Surrogate-model predictions

Q: What does ML-r²SCAN+rVV10 give for P6/mmm CoSn(0001) on I4/mmm TaNi2(110)?
A: The work per unit area to separate the interface into two free surfaces is 4.79 J/m².